Ba3Er4O9 in R32, (21-31) surface by ML-RPBE -> C adsorption energy (RPBE) 3.90 eV
Sc2NiN in Cmcm, no. 63, (010)-oriented surface by ML-r2SCAN meta-GGA -> energy of hydrogen adsorption with the regularized-restored SCAN (r²SCAN) functional -0.73 eV
Zr5TcZn4 in P4/mmm, no. 123, (001)-oriented surface by an ML model of the study of adsorption in HSE06+D4 (starting from r2SCAN's structures) -> HSE06+D4 adsorption energy of hydrogen -0.94 eV
LiGeAsS in Pca2_1, no. 29, (010)-oriented surface by ML-RPBE -> N adsorption energy (RPBE) 1.83 eV
U2SbTe in P4/mmm, (103) surface by ML-RPBE -> S adsorption energy (RPBE) -1.77 eV
Hf2NbZn6 in P6/mmm, no. 191, (10-10)-oriented surface by ML-RPBE -> CO adsorption energy using the revised PBE functional of Hammer, Hansen and Nørskov -1.90 eV
ordered La2AsSe0.75S0.25 in R-3m, no. 166, (10-17)-oriented surface by an ML model of the study of adsorption in HSE06 (starting from r2SCAN+rVV10's structures) -> S adsorption energy (HSE06) -1.59 eV
Li3Ni4Cu in Pmna, (230) surface by an ML model of the study of adsorption in HSE06 (starting from r2SCAN's structures) -> O adsorption energy (HSE06) -1.02 eV
Zn3Cr6Te5Ir2 in P4_2/mmc, no. 131, (001)-oriented surface by an ML model of the study of adsorption in HSE06+D4 (starting from r2SCAN's structures) -> HSE06+D4 adsorption energy of oxygen 1.00 eV
spinel CuCr2Se4, (100)-oriented surface by an ML model of the study of adsorption in HSE06 (starting from r2SCAN's structures) -> HSE06 adsorption energy of CO -0.69 eV
Sr3Al3TaSi2O14 in P321, no. 150, (10-10)-oriented surface by an ML model of the study of adsorption in HSE06 (starting from r2SCAN's structures) -> HSE06 adsorption energy of CO -0.33 eV
HfPd in Pm-3m, (110) surface by ML-r2SCAN meta-GGA -> OOH adsorption energy (r2SCAN) 1.62 eV